Estimates, from a fitted model

ML-estimated electronic dielectric constant
Ba2Te2SnS2 is 6.0
AlNi4S8 is 10.1
Mg2Ir3Se8 is 10.0
NaBa4(GaN2)3 is 5.6
Dy2CuO4 is 5.8
Rb3P5H24O26 is 2.19
Sn0.8969Ge0.0997Te is 43.7
Zn0.6Sn0.4Te (F-43m) is 12.0
Sm2Sn2P3IrO16 is 3.35
antimony pentafluoride is 2.03
OSe is 4.50
SI (Aea2) is 5.5
Sr6PdO8 is 3.96
SmVNiO5 is 4.34
Al0.18N1.9P0.1Zn2.73 is 6.6
SrCrTeO6 is 3.82
CsTaH6 is 3.19
K3Tl2F5 is 2.66
Al0.17Ga0.83P is 8.8
EuSr2As2 is 8.5
HfSe1.97S0.03 (P-3m1) is 8.6
MgLaSbO5 is 3.65
lithium chlorate is 2.49
Y0.512In0.13Al0.128Ga0.23N (P6_3mc) is 5.7